Machine-learning estimates, not calculations

Crystal	Theory	Remark	Work of separation [J/m²]
PdHg(111) [P4/mmm]/FeSi(110) [P2_13] interface	ML-r2SCAN+rVV10	this method failed a lab check: work of separation	2.89
Ti3AlC(100) [Pm-3m]/SrTl(100) [Pm-3m] interface	ML-r2SCAN+rVV10	-	2.23
ThN(100) [Fm-3m]/AlNbO4(001) [C2/m] interface	ML-r2SCAN+rVV10	this method failed a lab check: work of separation	1.89
TaC(100) [Fm-3m]/PtSb(10-11) [P6_3/mmc] interface	ML-r2SCAN+rVV10	-	2.01